Predictions of a model fitted to DFT for possibly hypothetical materials:

Formula & Symmetry & Case & Method & Remark & Result \\
\hline
amorphous Ge21P21Se58 & - & - & ML-r2SCAN with HSE06's shift & a learned potential made the glass; this method failed a lab check & predicted Tauc gap 1.6 eV \\
TiSi2(001) [Cmcm] on top of MgSiAs2(100) [I-42d] & - & - & ML-r2SCAN+rVV10 & this method failed a lab check & work of separation 1.4 J/m² \\
Li2BaS2 & P-3m1 & Ba_S + S_Ba antisite pair, charge: 0 & ML-DFT (r2SCAN) & - & energy to exchange two nearby atoms 7.9 eV \\
1L-WSSe (S side down) on a Ta(111) electrode & - & - & ML-r2SCAN+rVV10 & - & unrelaxed work of separation 2.2 J/m² \\